Machine-learning estimates, not calculations

Calculations on a film of PtTe(0001) on GaAs(110) with surrogate r2SCAN+rVV10 (remark: this method failed a lab check: work of separation) yield a work of separation of 0.35 J/m².

Calculations on a film of Ca2V2O7(001) on LuTaO4(010) with surrogate r2SCAN+rVV10 yield a work of separation of 0.79 J/m².

With surrogate r2SCAN+rVV10, we obtain for a film of Au(111) on V3Sn(100) a work of separation of 2.92 J/m².

With surrogate r2SCAN+rVV10, we obtain for a film of BaCu2S2(001) on PbI2(0001) [4H polytype] a work of separation of 0.36 J/m².

Calculations on P21/m Nb2Se3(10-1) on P63/mmc InSe(0001) with surrogate r2SCAN+rVV10 (remark: this method failed a lab check: work of separation) yield a work of separation of 0.26 J/m².

With surrogate r2SCAN+rVV10, we obtain for a film of NbO(100) on ZrB2(10-11) a work of separation of 3.92 J/m².

With surrogate r2SCAN+rVV10, we obtain for P6/mmm NbAu2(10-10) on Cmcm YSi(001) a work of separation of 3.12 J/m².

Calculations on I4/mmm Ca4P2O(110) on P42/mnm TiO2(110) with surrogate r2SCAN+rVV10 yield a work of separation of 0.86 J/m².

With surrogate r2SCAN+rVV10, we obtain for P63/mmc Os(0001) on Pnma ScAlO3(100) (remark: this method failed a lab check: work of separation) a work of separation of 1.68 J/m².

With surrogate r2SCAN+rVV10, we obtain for Y(0001)/WO2(111) (tugarinovite type) (remark: this method has passed no lab check, and failed one on pairs that react) a work of separation of 2.78 J/m².

With surrogate r2SCAN+rVV10, we obtain for a film of hexagonal MoTe2(0001) on hexagonal GaN(10-10) a work of separation of 0.48 J/m².

Calculations on a film of LuIr2(110) on Cs(110) with surrogate r2SCAN+rVV10 yield a work of separation of 1.17 J/m².

With surrogate r2SCAN+rVV10, we obtain for a film of MoSi2(101) on YPt3(110) a work of separation of 4.52 J/m².

Calculations on a film of Nb5Se4(110) on AgScO2(01-12) with surrogate r2SCAN+rVV10 (remark: this method failed a lab check: work of separation) yield a work of separation of 0.78 J/m².

Calculations on Fd-3m MgCu2(110) on Fm-3m NaCl(110) with surrogate r2SCAN+rVV10 (remark: this method failed a lab check: work of separation) yield a work of separation of 0.62 J/m².

Calculations on a film of NbSb2(20-1) on Cu2SnTe3(010) with surrogate r2SCAN+rVV10 yield a work of separation of 0.58 J/m².

Calculations on Ti(0001)/RuB2(210) (ruthenium diboride type) with surrogate r2SCAN+rVV10 (remark: this method has passed no lab check, and failed one on pairs that react) yield a work of separation of 5.15 J/m².

With surrogate r2SCAN+rVV10, we obtain for a film of HoRh(110) on V3Sb(110) a work of separation of 3.99 J/m².

With surrogate r2SCAN+rVV10, we obtain for a film of Cu3Au(100) on TiAl3(101) a work of separation of 3.47 J/m².

With surrogate r2SCAN+rVV10, we obtain for a film of LaPt2(100) on tetragonal HfO2(001) (remark: this method failed a lab check: work of separation) a work of separation of 1.59 J/m².

Calculations on I4/mcm CoSn2(100) on P63/mmc Mo2GaC(0001) with surrogate r2SCAN+rVV10 yield a work of separation of 3.1 J/m².

With surrogate r2SCAN+rVV10, we obtain for a film of Nb3B2(100) on VN(100) a work of separation of 3.31 J/m².

With surrogate r2SCAN+rVV10, we obtain for I41/amd TbPO4(100) on Fm-3m HfO2(111) a work of separation of 1.47 J/m².

Calculations on Pm-3n Nb3Au(100) on I-43d Y2C3(100) with surrogate r2SCAN+rVV10 yield a work of separation of 2.69 J/m².

With surrogate r2SCAN+rVV10, we obtain for a film of SrMg(110) on Sn(100) a work of separation of 1.49 J/m².

With surrogate r2SCAN+rVV10, we obtain for a film of SnO2(101) on Sr2Sn(100) a work of separation of 2.06 J/m².

Calculations on a film of SrNb4O6(001) on AuZn(100) with surrogate r2SCAN+rVV10 yield a work of separation of 1.35 J/m².

With surrogate r2SCAN+rVV10, we obtain for a film of ZrN(100) on Ni2In3(01-11) a work of separation of 1.53 J/m².

Calculations on a film of Tl(10-10) on ZrPtGe(001) with surrogate r2SCAN+rVV10 yield a work of separation of 1.7 J/m².

Calculations on a film of LaGa2(10-11) on TiSi2(001) [Fddd] with surrogate r2SCAN+rVV10 yield a work of separation of 2.15 J/m².

With surrogate r2SCAN+rVV10, we obtain for a film of TiSi(210) on Sr3SiO(010) (remark: this method failed a lab check: work of separation) a work of separation of 1.4 J/m².

With surrogate r2SCAN+rVV10, we obtain for RuAl(110)/Ca-terminated CaZrO3(010) (orthorhombic perovskite type) (remark: this method failed a lab check: a work of adhesion's change between two substrates) a work of separation of 1.17 J/m².